compound; space group; theory; intraband plasma frequency [eV]
tetragonal SnPd12Sc3; P4/mmm; ML-DFT-r2SCAN; 3.5
Zr2TiNi2Ge4; Immm; ML-DFT-r2SCAN; 2.4